Estimated by a model fitted to DFT

Calculations on a nitrogen–sulfur defect pair (N_O–S_O) in bixbyite In2O3 with surrogate HSE06 (remark: shallow levels aren't counted) yield a (+3/+1) level's depth below the conduction band minimum of 1.11 eV.
With estimated HSE06, we obtain for a palladium–nitrogen defect pair (Pd_Ge–N_i) in zinc blende SiGe [No. 216] (an ordered alloy) (remark: shallow levels aren't counted) a (0/-1) level's depth below the conduction band minimum of 0.6 eV.
Calculations on Mg on C's site next to interstitial Li in C [Fd-3m] with ML-estimated HSE06 (remark: shallow levels aren't counted) yield a (0/-1) level's depth below the conduction band minimum of 3.19 eV.
Calculations on a germanium–sulfur defect pair (Ge_Zr–S_O) in monoclinic ZrO2 [No. 14] with surrogate HSE06 (remark: shallow levels aren't counted) yield a (+4/+2) level's depth below the conduction band minimum of 3.54 eV.